Output of a DFT surrogate for possibly hypothetical materials (not simulated directly)

We ran ML-r²SCAN+rVV10 with HSE06 band edges on the fluorite CaF2(110)/cubic Ge(111) heterojunction and found that its ΔEv (CaF2 relative to Ge) is -5.7 eV.
We ran ML-r²SCAN+rVV10 with HSE06 band edges on the tetragonal BaSe3(100)/rhombohedral SbI3(10-11) heterojunction and found that its ΔEv (BaSe3 relative to SbI3) is 0.2 eV.
When the tetragonal AgLaOS(001)/cubic CdTe(110) heterojunction is calculated with ML-r²SCAN+rVV10 with HSE06 band edges, the ΔEv (AgLaOS relative to CdTe) is 0.1 eV.
We ran ML-r²SCAN+rVV10 with HSE06 band edges on the cubic CsPbBr3(110)/monoclinic BaTi2O5(10-1) heterojunction and found that its ΔEv (CsPbBr3 relative to BaTi2O5) is 2.4 eV.
We ran ML-r²SCAN+rVV10 with HSE06 band edges on the rhombohedral MgTiO3(01-12)/cubic SrO(100) heterojunction and found that its ΔEv (MgTiO3 relative to SrO) is -0.6 eV.
When the c-BN(110)/tetragonal MgF2(110) heterojunction is calculated with ML-r²SCAN+rVV10 with HSE06 band edges, the ΔEv (BN relative to MgF2) is 4.1 eV.
We ran ML-r²SCAN+rVV10 with HSE06 band edges on the rhombohedral RbTbS2(10-14)/brownmillerite-type Ca2Al2O5(010) heterojunction (remark: 4f levels left out) and found that its ΔEv (RbTbS2 relative to Ca2Al2O5) is 1.3 eV.
When the hexagonal SrCuAs(10-10)/cubic AgCl(110) heterojunction is calculated with ML-r²SCAN+rVV10 with HSE06 band edges, the ΔEv (SrCuAs relative to AgCl) is 2.3 eV.
When Immm RbO(011) on P-4m2 InGaSb2(100) [zincblende (110)] is calculated with ML-r²SCAN+rVV10 with HSE06 band edges, the ΔEv (RbO relative to InGaSb2) is -0.5 eV.
When Fm-3m Rb2O(100) on Pca21 Bi2MoO6(100) is calculated with ML-r²SCAN+rVV10 with HSE06 band edges, the ΔEv (Rb2O relative to Bi2MoO6) is 2.2 eV.
We ran ML-r²SCAN+rVV10 with HSE06 band edges on the tetragonal KAgO(101)/monoclinic V2O5(001) heterojunction and found that its ΔEv (KAgO relative to V2O5) is 1.7 eV.
We ran ML-r²SCAN+rVV10 with HSE06 band edges on R-3c AlF3(11-20) on R3c BiAlO3(11-20) and found that its ΔEv (AlF3 relative to BiAlO3) is -3.6 eV.
We ran ML-r²SCAN+rVV10 with HSE06 band edges on the hexagonal WS2(0001)/rhombohedral NaYS2(0001) heterojunction and found that its ΔEv (WS2 relative to NaYS2) is -0.7 eV.
When P63/mmc Li3P(0001) on P3121 AlPO4(0001) is calculated with ML-r²SCAN+rVV10 with HSE06 band edges, the ΔEv (Li3P relative to AlPO4) is 4.6 eV.
We ran ML-r²SCAN+rVV10 with HSE06 band edges on Cmcm InBr(111) on P-3m1 MgBe2N2(0001) and found that its ΔEv (InBr relative to MgBe2N2) is 0.8 eV.
When the hexagonal WS2(0001)/monoclinic Bi2In4S9(101) heterojunction, lattice match 2 is calculated with ML-r²SCAN+rVV10 with HSE06 band edges, the ΔEv (WS2 relative to Bi2In4S9) is 0.3 eV.
We ran ML-r²SCAN+rVV10 with HSE06 band edges on the monoclinic La2Si2O7(001)/orthorhombic BaPdS2(010) heterojunction and found that its ΔEv (La2Si2O7 relative to BaPdS2) is -2.6 eV.
When Pbcn CaNb2O6(100) on R-3c Al2O3(0001) is calculated with ML-r²SCAN+rVV10 with HSE06 band edges, the ΔEv (CaNb2O6 relative to Al2O3) is -0.5 eV.
We ran ML-r²SCAN+rVV10 with HSE06 band edges on the cubic Li2S(110)/cubic Rb2Se(110) heterojunction and found that its ΔEv (Li2S relative to Rb2Se) is -0.6 eV.
We ran ML-r²SCAN+rVV10 with HSE06 band edges on the rhombohedral KLaTe2(10-14)/fluorite CaF2(111) heterojunction and found that its ΔEv (KLaTe2 relative to CaF2) is 5.3 eV.
We ran ML-r²SCAN+rVV10 with HSE06 band edges on P63/mmc GaS(0001) on I4mm BaSrTi2O6(100) [perovskite (110)] and found that its ΔEv (GaS relative to BaSrTi2O6) is 1.1 eV.
When the cubic MgS(100)/rhombohedral Ba3As2O8(0001) heterojunction is calculated with ML-r²SCAN+rVV10 with HSE06 band edges, the ΔEv (MgS relative to Ba3As2O8) is 2.2 eV.
When the orthorhombic Ba2ZnSb2(010)/rock-salt NaI(100) heterojunction, lattice match 2 is calculated with ML-r²SCAN+rVV10 with HSE06 band edges, the ΔEv (Ba2ZnSb2 relative to NaI) is 2.9 eV.
When the trigonal CaMg2Bi2(0001)/cubic ScF3(110) heterojunction is calculated with ML-r²SCAN+rVV10 with HSE06 band edges, the ΔEv (CaMg2Bi2 relative to ScF3) is 7.0 eV.
We ran ML-r²SCAN+rVV10 with HSE06 band edges on the orthorhombic BaI2(001)/hexagonal WS2(0001) heterojunction and found that its ΔEv (BaI2 relative to WS2) is -0.2 eV.
When the zinc-blende ZnTe(110)/rhombohedral Ga2O3(10-11) heterojunction, lattice match 3 is calculated with ML-r²SCAN+rVV10 with HSE06 band edges, the ΔEv (ZnTe relative to Ga2O3) is 3.4 eV.
When the cubic PbSe(100)/ErPtSn(100) [F-43m] heterojunction is calculated with ML-r²SCAN+rVV10 with HSE06 band edges (remark: 4f levels left out), the ΔEv (PbSe relative to ErPtSn) is -0.2 eV.
When the monoclinic As2Te3(201)/tetragonal MgF2(101) heterojunction is calculated with ML-r²SCAN+rVV10 with HSE06 band edges, the ΔEv (As2Te3 relative to MgF2) is 5.4 eV.
When the cubic MgSe2(110)/tetragonal Cu2HgGeS4(001) heterojunction, lattice match 2 is calculated with ML-r²SCAN+rVV10 with HSE06 band edges, the ΔEv (MgSe2 relative to Cu2HgGeS4) is -0.4 eV.
We ran ML-r²SCAN+rVV10 with HSE06 band edges on the monazite NdPO4(010)/rhombohedral RbSmO2(10-14) heterojunction (remark: 4f levels left out) and found that its ΔEv (NdPO4 relative to RbSmO2) is -1.8 eV.
We ran ML-r²SCAN+rVV10 with HSE06 band edges on the tetragonal CuAlS2(110)/rhombohedral InGaO3(10-14) heterojunction and found that its ΔEv (CuAlS2 relative to InGaO3) is 2.6 eV.
We ran ML-r²SCAN+rVV10 with HSE06 band edges on the cubic PbS(100)/scheelite-type ZrGeO4(001) heterojunction and found that its ΔEv (PbS relative to ZrGeO4) is 3.9 eV.